Surrogate-model predictions

We ran surrogate HSE06 on the Cu_i–Li_i center in monoclinic HfO2 and found that its Eb (Fermi level at the conduction band minimum, positive if bound) is 0.32 eV. We ran estimated r²SCAN on vanadium diffusing interstitially in 3C-SiC (doubly positive) and found that its migration barrier is 2.82 eV. We ran estimated HSE06 on the B_Zr–Co_i center in HfZrO4 [Pc, no. 7] (ordered alloy phase) and found that its Eb (Fermi level at the conduction band minimum, positive if bound) is 1.24 eV. We ran ML-HSE06 on S on O's site next to Zn on Al's site in α-Al2O3 [R-3c] and found that its Eb (Fermi level at the valence band maximum, positive if bound) is 2.19 eV. We ran surrogate r²SCAN on vacancy-mediated strontium diffusion on the silicon sublattice in diamond-cubic Si (net charge 0) and found that its migration barrier is 2.41 eV. When Zn on Y's site next to interstitial Co in cubic Y2O3 [Ia-3] is calculated with estimated HSE06, the Eb (neutral pair from neutral constituents, positive if bound) is 4.17 eV. When As on N's site next to Zr on Al's site in wurtzite AlN [P63mc] is calculated with ML-estimated HSE06 (remark: shallow levels aren't counted), the (+/2+) defect level above the top of the valence band is 0.74 eV. When the Fe_Ga–Ga_i center in wurtzite GaN [P6_3mc, no. 186] is calculated with ML-predicted HSE06 (remark: shallow levels aren't counted), the (0/2+) defect level below the bottom of the conduction band is 0.58 eV.